To the reader: each result here is what a machine-learned model estimates the named functional would give, not a calculation or measurement. Some random noise has been added.

For bixbyite Sc2O3 with Ca occupying one Sc site sitting right next to the Ba-on-Sc substitution, the binding energy (separated minus paired, all defects neutral) expected from estimated HSE06 is 0.0 eV.
This section concerns Te substituting for O and P at a site normally held by O in adjacent positions in the hexagonal La2O3 lattice (remark: all defects neutral), whose binding energy in estimated HSE06 is -0.6 eV.
The short answer is that the estimated HSE06 defect-pair binding energy for the nearest-neighbour configuration of one Ru atom in an interstitial position and the Mo_i defect in BeO (P63mc) (remark: all defects neutral) is -0.1 eV.
The predicted pair binding energy (neutral charge states, negative if unbound) for Te at a site normally held by S immediately neighbouring an extra W atom on the monolayer in monolayer WS2, using estimated HSE06, is 0.4 eV.
If estimated HSE06 is used for monolayer MoSe2 with Ru on the Mo sublattice sitting right next to a single Be atom replacing Mo (remark: all defects neutral), the resulting pairwise binding energy is 1.44 eV.
Estimated pairing energy (isolated neutral defects minus neutral pair, positive if bound) for a pair of adjacent defects in bixbyite Sc2O3 comprising Pt at an interstitial site and the Cd_Sc substitutional defect (estimated HSE06): about 4.58 eV.
The estimated HSE06 pairing energy (isolated neutral defects minus neutral pair, positive if bound) for a pair of adjacent defects in GaAs (F-43m) comprising an interstitial F atom and the P_As substitutional defect is 1.06 eV.
In estimated HSE06, the defect-pair binding energy associated with the N-on-S substitution paired with a vacancy on the S sublattice at nearest-neighbour distance in ZnS (F-43m) (remark: all defects neutral) is about 3.4 eV.
If you need the defect-defect binding energy for Pd at an interstitial site in the first coordination shell of Co substituting for Si in 4H-SiC (remark: all defects neutral), estimated HSE06 gives 4.7 eV.
Density functional theory with estimated HSE06 puts the pair dissociation energy (energy needed to split the neutral pair into isolated neutral defects) for a single W atom replacing Ga and an extra Mn atom between lattice sites in adjacent positions in the crystalline InGaZnO4, with Ga and Zn ordered in rows lattice at 0.5 eV.
The predicted binding energy (cost of moving the two defects far apart, all species neutral) for an interstitial Na atom directly beside the Pt interstitial in ZnSe, using estimated HSE06, is 1.34 eV.
For a system consisting of a complex of Ru occupying one Zn site and one O atom in an interstitial position at nearest-neighbour separation in zinc-blende ZnS, the estimated HSE06 pair dissociation energy (energy needed to split the neutral pair into isolated neutral defects) is about 3.45 eV.
Question: For a single W interstitial next to Te at a site normally held by Se in bulk 2H-WSe2, what is the defect-pair binding energy (all species neutral, positive for attraction) in estimated HSE06? Answer: -0.2 eV.
For the Na_Zn substitutional defect in the first coordination shell of W substituting for Zn in ZnTe, the defect-pair binding energy (all species neutral, positive for attraction) expected from estimated HSE06 is 2.34 eV.
The estimated HSE06 number for the binding energy (cost of moving the two defects far apart, all species neutral) of interstitial Hf and the In_Sn substitutional defect side by side in rutile SnO2 is about 3.4 eV.
